Calculated results with some random noise added

Task: estimate the approximate HSE06 result for a vacancy of Zn next to a vacancy of Zn in InGaZnO4 (space group P2/m) (an ordered alloy) (remark: v_Zn–v_Zn can rearrange into a lower defect).
Answer: (-/3-) charge transition level below the CBM 1.2 eV

Task: estimate the approximate HSE06 result for a pair made of a beryllium-for-silicon substitution and interstitial fluorine in 4H-silicon carbide (remark: Be_Si–F_i can rearrange into a lower defect).
Answer: (-/3-) charge transition level above the VBM 2.73 eV

Q: What does approximate HSE06 give for a pair made of an aluminum-for-hafnium substitution and interstitial copper in monoclinic hafnium oxide (space group P2_1/c)?
A: The association energy (isolated defects minus complex) for (Al_Hf-Cu_i)⁰ from Al_Hf⁻ + Cu_i⁺ is 1.47 eV.

Task: estimate the approximate HSE06 result for a pair made of an aluminum-for-silicon substitution and a germanium-for-silicon substitution in alpha-quartz silica.
Answer: association energy (isolated defects minus complex) for E_F at the CBM -0.75 eV